Properties predicted by machine learning for known or invented materials (not first-principles results).

| Compound | Space group | Functional | Result |
|---|---|---|---|
| Bi in W at 750 K | - | ML-r2SCAN | grain-boundary segregation free energy ΔG_seg -2.32 eV |
| Cd2Ge3O8 | #12 | ML-HSE06 | electronic dielectric constant 3.69 |
| praseodymium neodymium bismuth oxide (Pr6Nd4Bi5O10) | #107 | ML-r2SCAN | bulk modulus K 72 GPa |
| Rh alloyed with Ca (T = 400 K) | - | ML-r2SCAN | grain-boundary segregation free energy ΔG_seg -1.28 eV |